A fitted model's guesses for known or invented materials (not calculations)

## Ba1 Cu1 (space group P6_3/mmc, no. 194)
ML-r2SCAN results
formation energy: 0.0 eV per atom